Properties predicted by machine learning for possibly hypothetical materials

Compound  Space group  Theory  Predicted slope of E_g versus the natural logarithm of volume [eV]
Ag2Ta4O11  #167  ML-r2SCAN  -1.32
NiMn5O8  Pm  ML-r2SCAN+U  1.00
LiMg2InS4  #121  ML-r2SCAN  -3.63
Li2MnIrO4  Pmn21  ML-r2SCAN+U  0.35
Zn2SnGeP4  #82  ML-r2SCAN  -1.82
CuSbS4  #15  ML-r2SCAN+rVV10  1.90
AgSr2F5  #63  ML-r2SCAN  0.53
MgAlBS4  #82  ML-r2SCAN  2.13
Ba7Ca2TaNb2N11  P1  ML-r2SCAN  -1.07
LiCaP3O9  #2  ML-r2SCAN  -3.23
Ag3ScHfTe4  P-43m  ML-r2SCAN+rVV10  1.14